Rh5Al8 (space group I-43m), neutral Al vacancy, Al-rich / ML-r2SCAN / formation energy E_f 2.15 eV
Rb2LuIrO6 (space group Fm-3m), neutral vacant oxygen site, O-rich conditions / ML-r2SCAN / formation energy E_f 0.90 eV
BaCu2ThS4 (space group C2/m), neutral Th vacancy, Th-rich / ML-r2SCAN+rVV10 / formation energy E_f 8.15 eV
BaSiSb (space group P-6m2), neutral vacant barium site, Ba-rich conditions / ML-r2SCAN / formation energy E_f 3.10 eV
Bi6WO12 (space group R-3), neutral vacant bismuth site, Bi-rich conditions / ML-r2SCAN+U / formation energy E_f 5.16 eV
Sn3ScRh8 (space group R3m), neutral vacant tin site, Sn-rich conditions / ML-r2SCAN / formation energy E_f 2.72 eV
Cs5AgP2 (space group P63/mmc), neutral vacant silver site, Ag-rich conditions / ML-r2SCAN / formation energy E_f 1.24 eV
Rb2MoS4 (space group Pnma), neutral vacant sulfur site, S-rich conditions / ML-r2SCAN / formation energy E_f 2.65 eV
Ta2CoRu (space group Fm-3m), neutral Co vacancy, Co-rich / ML-r2SCAN / formation energy E_f 1.29 eV
ordered Li0.5Na1.5AgMgVS5 (space group C222), neutral vacant silver site, Ag-rich conditions / ML-r2SCAN / formation energy E_f 1.24 eV
Zr4Mo9AsN19 (space group P-3m1), neutral N vacancy, N-rich / ML-r2SCAN / formation energy E_f 0.15 eV
La3Pt2Si2Sn4 (space group P2/m), neutral Si vacancy, Si-rich / ML-r2SCAN / formation energy E_f 1.36 eV
Al2SeO2 (space group C2/m), neutral vacant selenium site, Se-rich conditions / ML-r2SCAN+rVV10 / formation energy E_f 4.02 eV
Rh5As2 (space group Cmcm), neutral vacant rhodium site, Rh-rich conditions / ML-r2SCAN / formation energy E_f 0.42 eV
Na4Sc3PuS8 (space group R-3m), neutral vacant scandium site, Sc-rich conditions / ML-r2SCAN+rVV10 / formation energy E_f 6.95 eV
LuBiSe2 (space group R-3m), neutral vacant selenium site, Se-rich conditions / ML-r2SCAN / formation energy E_f 2.84 eV